These calculated values have been blurred a little, so none is exact

formula & symmetry & system & theory & remark & result \\
\hline
Sc2O3 & - & interstitial B carrying total charge +3, bixbyite & approximate r2SCAN & - & migration barrier (in all three dimensions) 2.51 eV \\
rhombohedral LaAlO3 & - & La monovacancy next to Ca occupying one La site & approximate HSE06 & Ca_La–v_La(-4) may not be converged & reaction energy gain for Ca_La(-1) + v_La(-3) → Ca_La–v_La(-4) -0.15 eV \\
monoclinic ZrO2 & P21/c & nearest-neighbor pair of Y on the Zr site and an Al atom occupying a Zr site & approximate HSE06 & the host may rearrange around Al_Zr–Y_Zr(0) & energy of the 0/-2 transition above the valence band top 0.96 eV \\
Hf0.5Zr0.5O2 in hafnia's polar orthorhombic form, with Hf and Zr in alternate (001) planes & - & nearest-neighbour configuration of Mg occupying one Hf site and Mg substituting for Hf & approximate HSE06 & the host may rearrange around Mg_Hf–Mg_Hf(-2); Mg_Hf–Mg_Hf(-4) can rearrange into a lower defect; Mg_Hf–Mg_Hf(-4) may not be converged & -2/-4 level, VBM-referenced 1.7 eV \\
wurtzite AlN & P63mc & single Ca atom replacing Al paired with Zr on the Al sublattice at nearest-neighbour distance & approximate HSE06 & - & +2/+1 charge-state transition energy above the VBM 0.18 eV \\
4H-SiC & P63mc & 1NN complex of Ge on the Si sublattice with one Ga atom in place of a host Si atom & approximate HSE06 & - & transition level below conduction band (0/-1) 2.78 eV \\
quartz-type GeO2 & - & nearest-neighbor pair of a V_Ge vacancy and F substituting for O & approximate HSE06 & F_O–v_Ge can rearrange into a lower defect; v_Ge can rearrange into a lower defect & fixed-charge binding energy (q = 0) 3.59 eV \\
rutile (TiO2) & - & complex of magnesium at a titanium site and niobium substituting for titanium & approximate HSE06 & sensitive to the host's soft mode & binding energy with the Fermi level at the host's own trapped electron's level -0.5 eV \\